Neural-network predictions (not simulated directly).

the a-Al2O3/NbTl interface was studied in ML-r²SCAN (remark: a learned potential made the glass), where its W_sep (unrelaxed) equals 0.43 J m-2.